Neither calculated nor measured, every value below is a machine-learned model's estimate of what the named method would find. Some random noise has been added.

[estimated r2SCAN+rVV10] The relaxed work of separation (impurity left on the energetically preferred surface) for In(101) bonded to orthorhombic perovskite-type LaGaO3(120) with an amount of F equivalent to 1.25 ML in between (remark: this method failed a lab check: a work of adhesion's change between two substrates) is 1.5 J/m².
Using estimated r2SCAN, we find that the relaxed separation work (lower of the values for leaving the impurity on the film or on the substrate) for CuZn(110) on Pd2Si(10-11) (Fe2P structure) with C at an areal density of 3.5 nm^-2 trapped beneath the film (remark: not checked against measurements) is about 2.1 J/m².
Our estimated r2SCAN+rVV10 estimate of the relaxed work of separation (impurity left on the energetically preferred surface) for the TiN(001)/Ti-ended 312 MAX-type Ti3AlC2(0001) stack with 9.2 atoms of Mg per square nanometre between the layers (remark: this method has passed no lab check, and failed one on pairs that react) is 1.83 J/m².
In this work, the relaxed separation work for ruthenium diboride-type OsB2(210) coated with Ir(111), with N at a coverage of 0.42 ML at the boundary (remark: this method has passed no lab check, and failed one on pairs that react) at the estimated r2SCAN+rVV10 level is 2.7 J/m2.
For a system consisting of Os(0001)/B-ended TiB2(0001) (aluminium diboride structure) with a sheet density of 7.2e14 F atoms per cm² between film and substrate (remark: this method has passed no lab check, and failed one on pairs that react), the estimated r2SCAN+rVV10 separation energy per unit area (after relaxation, impurity kept on the side that minimizes the energy) is about 1.3 J/m².
If you need the relaxed interfacial work of separation for Au(111) bonded to rhenium trioxide-type ReO3(110) with a sheet density of 6.3e14 C atoms per cm² in between (remark: this method has passed no lab check, and failed one on pairs that react), estimated r2SCAN+rVV10 gives about 0.4 J/m2.
The short answer is that the estimated r2SCAN+rVV10 interfacial work of separation (both surfaces relaxed, impurity retained by the one that binds it more strongly) for an overlayer of Bi(0001) on NbO(110) (niobium monoxide structure) with B at an areal density of 8.5 nm^-2 at the buried interface (remark: this method has passed no lab check, and failed one on pairs that react) is 1.20 J/m2.
For the work of adhesion (energy per area to part the interface into relaxed surfaces, leaving the impurity where the energy is lower) for the Al3Sc(111)-on-WSi-ended W5Si3(110) (W5Si3 structure) interface carrying a sheet density of 3.7e14 Mg atoms per cm² (remark: this method has passed no lab check, and failed one on pairs that react), the estimated r2SCAN+rVV10 value is 2.0 J/m².
Checked the estimated r2SCAN+rVV10 film-substrate work of separation (including relaxation, with the impurity remaining on the surface where it is more stable) for the W(110)/ZrO2(110) (polar orthorhombic hafnia structure) interface with 8.1 atoms/nm² of N (remark: this method failed a lab check: a work of adhesion's change between two substrates) and got 1.35 J/m².
Estimated r2SCAN+rVV10 | Re(0001) on WO3(010) (monoclinic tungsten trioxide structure) with O at an areal density of 4.5 nm^-2 trapped beneath the film (remark: this method failed a lab check: a work of adhesion's change between two substrates) | work of separation | about 1.02 J/m²
At the estimated r2SCAN+rVV10 level, the relaxed interfacial work of separation for Ir(001) on β-gallia-type Al2O3(100) with Cl at 13.8 atoms per nm² trapped beneath the film (remark: this method failed a lab check: a work of adhesion's change between two substrates) is 0.8 J/m2.
Modelling the Au(001)/FeSi-type CoSi(110) interface after the addition of 1.1e15 atoms/cm² of F (remark: this method has passed no lab check, and failed one on pairs that react) with estimated r2SCAN+rVV10, one finds that the relaxed work of separation is 0.5 J/m².
Property: relaxed work of adhesion; system: Ru(0001)/MgO(110) (rock salt structure) with Zr at 7.2 atoms per nm² between film and substrate (remark: this method failed a lab check: a work of adhesion's change between two substrates); estimated r2SCAN+rVV10 value: about 3.1 J/m².
Next is an interface holding a sheet density of 2.3e14 S atoms per cm² between Pt(111) and baddeleyite-type HfO2(-111) (remark: not checked against measurements), where estimated r2SCAN puts the relaxed work of separation at about 0.22 J/m².
